Machine-learning estimates, not calculations

wurtzite gallium mononitride, Hf-on-Ga substitution adjacent to a Ge-on-Ga substitution / surrogate HSE06 / complex binding energy (isolated defects minus complex) for (Ge_Ga-Hf_Ga)^× from Ge_Ga^• + Hf_Ga^• + 2 e⁻ -0.43 eV